README: all listed values are machine-learned estimates of what the stated method would give and should not be cited as calculations or measurements. Some random noise has been added.

This section concerns an extra Mo atom between lattice sites at the plane of contact between amorphous AlLaO3 and Ge(001) (remark: an idealized interface; a learned potential made the glass), whose best-site segregation energy in estimated r2SCAN is -1.58 eV.
For reference, the estimated HSE06 binding energy (separated minus paired, all defects neutral) for a pair of adjacent defects in Si2N2O (Cmc21) comprising a single Ni interstitial and substitutional Zn on the N site is 4.60 eV.
For the pair binding strength (energy by which the neutral pair lies below its separate neutral constituents) for the 1NN complex of La on the In sublattice with interstitial Li in InGaAs2 (P-4m2), the estimated HSE06 value is 0.3 eV.
In this work, the neutral-pair binding energy for the Hf interstitial in the first coordination shell of substitutional Ba in germanium at the estimated HSE06 level is about 2.5 eV.
Density functional theory with estimated r2SCAN puts the interfacial segregation energy (energy at the preferred interface site, taking the semiconductor interior as zero) for Li at an interstitial site at the boundary between SiGe3(001) and a film of amorphous Dy0.6Hf0.4O1.7 (remark: an idealized interface; a learned potential made the glass) at about -2.7 eV.
In estimated r2SCAN, the work of separation (relaxed separated slabs minus the joined interface, per unit area, with the impurity on its preferred side) associated with Cu3Au(111) on rutile-type IrO2(110) with an amount of B equivalent to 0.85 ML between them (remark: not checked against measurements) is 1.2 J/m2.
At the estimated HSE06 level, the neutral-pair binding energy for a single C atom replacing Se next to Zr at an interstitial site in bulk 2H-WSe2 is 3.1 eV.
The estimated r2SCAN value of the relaxed work of separation (cost per unit area of detaching the film, with the impurity on the more favourable face) for a layer of Ir(111) on a substrate of RuB2(110) (ruthenium diboride structure) with 0.18 ML of C sandwiched between them (remark: not checked against measurements) is 3.1 J/m2.
Estimated HSE06 puts the stepwise interstitial binding energy for the Sc interstitial held at the vacancy-centred In2V cluster in silicon (remark: all defects neutral) at 2.15 eV.
Based on estimated HSE06, the neutral-state binding energy for the Cr_Si substitutional defect as a nearest neighbour of interstitial Ag in silicon is estimated at 3.09 eV.
We consider the 1NN complex of the Mn_i defect with one Be atom in place of a host Ga atom in zinc-blende GaSb, for which the estimated HSE06 neutral-pair binding energy is about 1.4 eV.
The estimated r2SCAN prediction for the relaxed film-substrate work of separation of the Pd(001)/TaN-ended tungsten carbide-type TaN(10-11) stack with O at 1 monolayer coverage between the layers (remark: not checked against measurements) is 0.5 J/m2.
Going by estimated HSE06, the total cluster binding energy for the Mg2ZnV complex in silicon (remark: all defects neutral) should be about 5.6 eV.
For N on a host lattice site at the interface that SiGe(001) forms with NiSi2 (remark: an idealized interface), estimated r2SCAN gives the dopant segregation energy (positive if the dopant prefers the semiconductor interior to every interface site) as about -1.5 eV.
For the NGa3V complex in Ge (Fd-3m), estimated HSE06 gives the vacancy-dopant cluster binding energy (amount by which the neutral cluster lies below all its isolated neutral parts) as 3.2 eV.
If estimated HSE06 is used for substitutional Cd on the Si site paired with vanadium on the Si sublattice at nearest-neighbour distance in SiGe, ordered as zinc blende (the real alloy is random), the resulting binding energy (energy released when two neutral defects form a neutral pair) is about 0.94 eV.
